1. Cd0.6875Zn0.3125Se/Cd0.5Zn0.5Se heterostructure on a (001) InP substrate: ML-HSE06 + SOC (remark: this method failed a lab check) hole barrier from the first layer into the second 0.04 eV
2. Ga0.25Al0.75Sb/AlSb0.875P0.125 heterostructure on a (110) AlSb substrate: ML-HSE06 + SOC (remark: this method failed a lab check) hole barrier from the first layer into the second 0.14 eV
3. In0.1875Al0.6875Ga0.125As/GaSb0.125As0.875 heterostructure on a (001) GaAs substrate: ML-HSE06 + SOC (remark: this method failed a lab check) hole barrier from the first layer into the second -0.54 eV
4. Al0.875In0.125As/aluminum arsenide heterostructure on a (001) InAs substrate: ML-HSE06 + SOC (remark: this method failed a lab check) hole barrier from the first layer into the second 0.03 eV
5. GaAs0.1875Sb0.8125/In0.25Al0.75P on InP(001): ML-HSE06 + SOC (remark: this method failed a lab check) hole barrier from the first layer into the second 1.27 eV
6. Al0.9375In0.0625As/Al0.375In0.625P heterostructure on a (001) InP substrate: ML-HSE06 + SOC (remark: this method failed a lab check) hole barrier from the first layer into the second 0.17 eV
7. InP0.5As0.5/In0.5625Ga0.4375As0.1875Sb0.8125 heterostructure on a (110) GaSb substrate: ML-HSE06 + SOC (remark: this method failed a lab check) hole barrier from the first layer into the second -0.80 eV
8. In0.625Ga0.375As/In0.125Al0.75Ga0.125As0.625Sb0.375 on InP(001): ML-HSE06 + SOC (remark: this method failed a lab check) hole barrier from the first layer into the second 0.00 eV
9. Mg0.9375Cd0.0625S/Ga0.8125Al0.1875As heterostructure on a (110) GaAs substrate: ML-HSE06 + SOC (remark: this method failed a lab check) hole barrier from the first layer into the second -2.37 eV
10. GaP0.8125As0.1875/In0.375Al0.625As0.125P0.875 heterostructure on a (110) GaAs substrate: ML-HSE06 + SOC (remark: this method failed a lab check) hole barrier from the first layer into the second 0.46 eV
11. Cd0.9375Zn0.0625Se/In0.625Al0.125Ga0.25As heterostructure on a (110) CdTe substrate: ML-HSE06 + SOC (remark: this method failed a lab check) hole barrier from the first layer into the second -0.80 eV
12. Si0.25Ge0.75/Si0.46875Ge0.53125 on Ge(110): ML-HSE06 + SOC (remark: this method failed a lab check) hole barrier from the first layer into the second 0.13 eV
13. Zn0.75Cd0.25Se0.625Te0.375/Hg0.375Zn0.625Se0.4375Te0.5625 heterostructure on a (001) CdS0.5625Te0.4375 substrate: ML-HSE06 + SOC (remark: this method failed a lab check) hole barrier from the first layer into the second -0.19 eV
14. AlP0.625Sb0.375/In0.25Al0.75P on InP(001): ML-HSE06 + SOC (remark: this method failed a lab check) hole barrier from the first layer into the second 0.48 eV
15. Zn0.25Cd0.75Se/In0.4375Al0.5625As0.9375P0.0625 on ZnTe(001): ML-HSE06 + SOC (remark: this method failed a lab check) hole barrier from the first layer into the second -0.63 eV
16. Ga0.5Al0.5P/MgTe0.125S0.875 heterostructure on a (001) GaP substrate: ML-HSE06 + SOC (remark: this method failed a lab check) hole barrier from the first layer into the second 0.68 eV
17. In0.25Ga0.75As0.625Sb0.375/Al0.4375In0.5625As heterostructure on a (001) Zn0.5625Mg0.4375Se substrate: ML-HSE06 + SOC (remark: this method failed a lab check) hole barrier from the first layer into the second 0.69 eV
18. In0.3125Ga0.6875As0.5Sb0.5/AlSb0.625As0.375 heterostructure on a (001) InP substrate: ML-HSE06 + SOC (remark: this method failed a lab check) hole barrier from the first layer into the second 0.41 eV
19. Cd0.0625Mg0.9375Te/Zn0.3125Cd0.6875Se0.125Te0.875 on CdTe(110): ML-HSE06 + SOC (remark: this method failed a lab check) hole barrier from the first layer into the second -0.65 eV
20. InP0.75As0.25/In0.6875Ga0.3125As0.3125P0.6875 heterostructure on a (001) InP substrate: ML-HSE06 + SOC (remark: this method failed a lab check) hole barrier from the first layer into the second -0.05 eV
21. indium antimonide/Al0.125In0.875Sb heterostructure on a (001) In0.75Ga0.25Sb substrate: ML-HSE06 + SOC (remark: this method failed a lab check) hole barrier from the first layer into the second 0.09 eV
22. CdTe0.9375Se0.0625/CdTe0.4375Se0.5625 heterostructure on a (110) CdTe substrate: ML-HSE06 + SOC (remark: this method failed a lab check) hole barrier from the first layer into the second 0.18 eV
23. In0.5Ga0.5P/Zn0.8125Cd0.1875S0.4375Te0.5625 on GaAs(001): ML-HSE06 + SOC (remark: this method failed a lab check) hole barrier from the first layer into the second -0.30 eV
24. gallium antimonide/Cd0.6875Mg0.3125S0.625Se0.375 heterostructure on a (001) InP substrate: ML-HSE06 + SOC (remark: this method failed a lab check) hole barrier from the first layer into the second 2.18 eV